{"formula": "Fe1 Mn3 Se3", "sg": "P6_3/m", "xc": "ML-r2SCAN+rVV10", "remark": "without LO-TO splitting", "highest zone-center phonon [cm-1]": 278}